Estimates for ideal, clean interfaces

With surrogate r2SCAN+rVV10, we obtain for the MgPdF6(0001)/RuGa2(010) interface an interface separation energy of 3.66 J/m2.
With surrogate r2SCAN+rVV10, we obtain for the Mg2NF(001)/lead selenide (100) interface an interface separation energy of 1.11 J/m2.
Calculations on the thallium(10-11)/hexagonal gallium nitride (10-10) interface with surrogate r2SCAN+rVV10 (remark: this method failed a lab check: work of separation) yield an interface separation energy of 0.99 J/m2.
With surrogate r2SCAN+rVV10, we obtain for P4/mmm SrNb4O6(001) on Im-3m Fe(111) an interface separation energy of 1.89 J/m2.
With surrogate r2SCAN+rVV10, we obtain for the barium triselenide (101)/Bi2Te2S(0001) interface an interface separation energy of 0.33 J/m2.
With surrogate r2SCAN+rVV10, we obtain for the PaAs2(001)/Cr5B3(112) interface an interface separation energy of 3.14 J/m2.
With surrogate r2SCAN+rVV10, we obtain for the YbIn(110)/Ti3AlC(110) interface an interface separation energy of 2.92 J/m2.
With surrogate r2SCAN+rVV10, we obtain for P-3m1 Ti2O(0001) on Cmcm TiSi2(021) an interface separation energy of 4.1 J/m2.
With surrogate r2SCAN+rVV10, we obtain for the titanium disilicide (001) (Fddd)/palladium diarsenide (111) interface an interface separation energy of 2.84 J/m2.
With surrogate r2SCAN+rVV10, we obtain for the tin diselenide (0001)/Ca4P2O(001) interface an interface separation energy of 0.62 J/m2.
With surrogate r2SCAN+rVV10, we obtain for the calcium peroxide (001)/aluminum nitride (11-20) interface an interface separation energy of 0.87 J/m2.
Calculations on the scandium monosilicide (010)/potassium telluride (110) interface with surrogate r2SCAN+rVV10 (remark: this method failed a lab check: work of separation) yield an interface separation energy of 0.58 J/m2.
With surrogate r2SCAN+rVV10, we obtain for the monoclinic gallium oxide (100)/AlInAs2(100) [zincblende (110)] interface an interface separation energy of 0.8 J/m2.
Calculations on the iridium(111)/titanium dioxide (101) (I41/amd) interface with surrogate r2SCAN+rVV10 (remark: this method failed a lab check: work of separation) yield an interface separation energy of 1.16 J/m2.
With surrogate r2SCAN+rVV10, we obtain for the PtSn2(110)/AlInP2(112) [zincblende (110)] interface (remark: this method failed a lab check: work of separation) an interface separation energy of 0.93 J/m2.
Calculations on P63/mmc Re(0001) on R-3c Cr2O3(01-12) with surrogate r2SCAN+rVV10 (remark: this method failed a lab check: work of separation) yield an interface separation energy of 2.51 J/m2.